Machine-learning estimates (not simulated directly).

formula & method & unrelaxed work of separation [J/m²] \\
\hline
monolayer ZrNCl on PdBi2 & ML-r2SCAN+rVV10 & 0.3 \\